Predictions of a model fitted to DFT for materials that may not exist (not simulated directly).

GdGaO3(001) (Pnma)/BaCu2O2(001) (I41/amd) | ML-r²SCAN+rVV10 with HSE06 band edges (remark: 4f levels left out) | Ec(film) - Ec(substrate) 1.51 eV
LaAl3P3Se2S12 in #8 | ML-r²SCAN+rVV10 and r²SCAN | highest piezoelectric harvester figure of merit 0.62 GPa
HoTi3P2Pd3RuO6 in P4/nmm | ML-DFT-r2SCAN | percentage of solar radiation absorbed by an opaque slab 58.4 %
Zr6Sc13Mn4Al8Fe3 in Cmcm | ML-DFT-r2SCAN | C66 55.7 GPa
Ag2Mg8Al in #12 | ML-DFT-r2SCAN | ε2^inter(1.5 eV) 35.7
LuTaAl2Cu2 in Fm-3m | ML-DFT-r2SCAN | ε′(633 nm) -0.3
Sr2AcSe9 in R3 | ML-r²SCAN+rVV10 and r²SCAN | ωLO,max 244 cm^-1
Ni5Rh2Cu in #139 | ML-DFT-r2SCAN | product of electrical resistivity ρ and carrier mean free path λ 7.8 ×10⁻¹⁶ Ω m²